{"formula": "SrPd3As", "sg": "P4/nmm", "xc": "ML-r2SCAN meta-GGA", "lowest plasma frequency [eV]": 3.2}
{"formula": "CaMg4Rh2", "sg": "P42/mnm", "xc": "ML-r2SCAN meta-GGA", "lowest plasma frequency [eV]": 4.3}
{"formula": "SrCa8Al14Cu4", "sg": "No. 6", "xc": "ML-r2SCAN meta-GGA", "lowest plasma frequency [eV]": 1.8}
{"formula": "Be2Co4Ge2PN", "sg": "No. 12", "xc": "ML-r2SCAN meta-GGA", "lowest plasma frequency [eV]": 1.9}
{"formula": "Rh2SiSb", "sg": "P21/m", "xc": "ML-r2SCAN meta-GGA", "lowest plasma frequency [eV]": 2.5}
{"formula": "ScTi3Sn6Pd2", "sg": "No. 26", "xc": "ML-r2SCAN meta-GGA", "lowest plasma frequency [eV]": 1.5}
{"formula": "ScV2B4", "sg": "No. 71", "xc": "ML-r2SCAN meta-GGA", "lowest plasma frequency [eV]": 3.0}
{"formula": "Y3ZnCN", "sg": "No. 164", "xc": "ML-r2SCAN meta-GGA", "lowest plasma frequency [eV]": 0.8}